Estimated by a model fitted to DFT

## Imm2 Cu₂GeTe₃(121)/Fd3̄m ZnAl₂O₄(111) junction
estimated r2SCAN+rVV10 results
remark: this method failed a lab check: work of separation
work of separation: 1.4 J/m²